Neither calculated nor measured, every value below is a machine-learned model's estimate of what the named method would find. Some random noise has been added.

Question: For an interface holding 2.12 ML of boron between Bi(0001) and Ta$_2$C(01$\bar{1}$2) (remark: this method has passed no lab check, and failed one on pairs that react), what is the relaxed work of separation (cost per unit area of detaching the film, with the impurity on the more favourable face) in surrogate r2SCAN+rVV10? Answer: 1.09 J/m².
Within surrogate DFT-r2SCAN, the interfacial segregation energy (energy at the preferred interface site, taking the semiconductor interior as zero) for a single niobium interstitial at the a-Sc$_{0.9}$Hf$_{0.1}$O$_{1.55}$/Si(100) interface (remark: an idealized interface; a learned potential made the glass) comes to 0.07 eV.
For reference, the surrogate DFT-HSE06 E_bind for neutral pair from neutral constituents (positive = bound) for the chlorine–aluminum complex (Cl_{i}–Al_{Si}) in Si-I is 1.17 eV.
The surrogate DFT-r2SCAN result for the bulk-to-interface segregation energy of the Ru_i defect located at the Si(100)/Zr$_6$FeAl$_2$ boundary (remark: an idealized interface) is -2.3 eV.
Question: For a film of Pd(111) on C-terminated WC(0001) with 3.4e14 hydrogen atoms per square centimetre at the interface (remark: this method has passed no lab check, and failed one on pairs that react), what is the relaxed work of separation (impurity left on the energetically preferred surface) in surrogate r2SCAN+rVV10? Answer: 3.6 J/m².
For the interfacial segregation energy for an extra palladium atom between lattice sites at the interface between V$_3$Ge and Si(110) (remark: an idealized interface), the surrogate DFT-r2SCAN value is -1.8 eV.
We consider an extra aluminum atom between lattice sites added to a cluster of one Ge substituted next to a vacancy in diamond cubic silicon (remark: all defects neutral), for which the surrogate DFT-HSE06 interstitial trapping energy is 6.0 eV.
In the surrogate DFT-HSE06 description of the vacancy-dopant cluster B2MgV in diamond cubic Si (Fd-3m), the total neutral-cluster binding energy is 3.4 eV.
We report the surrogate DFT-r2SCAN dopant segregation energy for Mo (bcc) on Si(111) with an extra tantalum atom between lattice sites at the interface (remark: an idealized interface) as -3.1 eV.
Q: What is the surrogate DFT-r2SCAN film-substrate work of separation (including relaxation, with the impurity remaining on the surface where it is more stable) for W(110)/NbB(010) with hydrogen at 3/4 monolayer coverage between film and substrate (remark: not checked against measurements)? A: about 3.6 J/m².
For one oxygen atom in an interstitial position added to a complex of one vacancy and one C on adjoining lattice sites in diamond-cubic Ge (Fd-3m, No. 227) (remark: all defects neutral), the interstitial-to-cluster binding energy expected from surrogate DFT-HSE06 is 2.08 eV.
Going by surrogate r2SCAN+rVV10, the relaxed separation work (lower of the values for leaving the impurity on the film or on the substrate) for an interface holding chlorine at an areal density of 9.9 nm^-2 between W(110) and LaAlO$_3$(11$\bar{2}$0) (remark: this method failed a lab check: a work of adhesion's change between two substrates) should be 0.4 J/m².
Turning to the scandium adatom and an added zinc atom on top of the layer on neighbouring sites in single-layer WS$_2$ (remark: all defects neutral), the surrogate DFT-HSE06 defect-defect binding energy amounts to 2.1 eV.
For the tantalum interstitial at an interface site in the HfOs/Si(110) stack (remark: an idealized interface), the interface segregation energy expected from surrogate DFT-r2SCAN is -2.8 eV.
Estimated E$_{bind}$ (> 0 is attractive) for neutral defects for an O–F defect pair (O$_{i}$–F$_{P}$) in zinc-blende InP (No. 216) (surrogate DFT-HSE06): 2.91 eV.
Estimated pair binding energy for neutral defects (isolated defects minus complex) for a fluorine dopant on a germanium site next to a zirconium dopant on a silicon site (FGe–ZrSi) in zinc-blende SiGe (modeled as an ordered alloy) (surrogate DFT-HSE06): 2.8 eV.
The surrogate DFT-HSE06 data give the total association energy (energy released when the vacancy and all dopants come together, all species neutral) for the vacancy-centred Sb3AsV cluster in diamond-cubic Ge (Fd-3m) as 6.1 eV.
Within surrogate DFT-HSE06, the complex binding energy (positive = bound) for neutral defects for a P substitutional neighboring a Ca substitutional in diamond cubic Si comes to 2.20 eV.
